film of Li<sub>3</sub>TaO<sub>4</sub>(001) [C2/c] on SrZrO<sub>3</sub>(100) [Pm-3m], lattice match 3 by ML-r2SCAN+rVV10 with HSE06 band edges -> band offset CBM(Li<sub>3</sub>TaO<sub>4</sub>) − CBM(SrZrO<sub>3</sub>) 0.48 eV
P-3m1 TiS2(0001) on Pn-3m SiC2N4(111) by ML-r2SCAN+rVV10 with HSE06 band edges -> band offset CBM(TiS<sub>2</sub>) − CBM(SiC<sub>2</sub>N<sub>4</sub>) -3.75 eV